F on O's site in La2O3 (Pmc21) was studied in ML-r2SCAN with HSE06 band edges (remark: further charges may be stable), where its donor level (+/0) above E_v equals 4.5 eV. A Ta_Ti center in rhombohedral BaTiF₆ (R3̄m) was studied in ML-DD-RSH-CAM (remark: further charges may be stable), where its donor level (+/0) above E_v equals 7.6 eV. Within ML-r2SCAN with HSE06 band edges, a N_O center in cubic Na₃SbO₃ (I4̄3m) (remark: further charges may be stable) is found to have a donor level (+/0) above E_v of 0.8 eV. Within ML-DD-RSH-CAM, a Hᵢ center in monoclinic Ba₂GeAs₂ (P2₁/c) (remark: further charges may be stable) is found to have a donor level (+/0) above E_v of 0.4 eV. Within ML-r2SCAN with HSE06 band edges, a Tb dopant on an Ag site in SrCaAgF$_{5}$ (R$\bar{3}$m) (remark: further charges may be stable; 4f levels left out) is found to have a donor level (+/0) above E_v of 3.7 eV. Y on Ra's site in RaY4Si5O17 (P21/m) was studied in ML-HSE06 (remark: further charges may be stable), where its donor level (+/0) above E_v equals 5.8 eV. A Te_Al center in orthorhombic SrAl₄Te₇ (Pmn2₁) was studied in ML-HSE06 (remark: further charges may be stable), where its donor level (+/0) above E_v equals 0.8 eV. A Zn_Be center in tetragonal HgBeTe₂ (I4̄2d) was studied in ML-DD-RSH-CAM (remark: further charges may be stable), where its donor level (+/0) above E_v equals 0.0 eV.